Machine-learning estimates, not calculations

ML-predicted r2SCAN+rVV10 run on Nb2O5(110)/Zn(0001) interface (remark: this method failed a lab check: a work of adhesion's change between two substrates) finished: work of separation (WoS) = 0.68 J m-2